Surrogate-model predictions

| Compound | Space group | System | Functional | Remark | Result |
|---|---|---|---|---|---|
| alpha-quartz SiO2 | P3221 | nearest-neighbor Be_Si–Cu_i pair | ML-estimated HSE06 | - | binding energy (positive if they attract) (Be_Si(-2) + Cu_i(-1) → Be_Si–Cu_i(-3)) -0.51 eV |
| cubic ZnTe | - | nearest-neighbor v_Zn–Cr_i pair | surrogate HSE06 | - | binding energy (positive if they attract) (between neutral defects) 2.13 eV |
| monoclinic HfZrO4 | Pc | nearest-neighbor Na_Zr–W_Hf pair, chemically ordered alloy | surrogate HSE06 | - | binding energy (positive if they attract) (Na_Zr(-3) + W_Hf(-3) → Na_Zr–W_Hf(-6)) -0.99 eV |
| tetragonal HfSiO4 | I41/amd | nearest-neighbor Mg_Hf–Nb_Hf pair | ML-predicted HSE06 | shallow levels aren't counted | transition level above valence band (+1/0) 0.68 eV |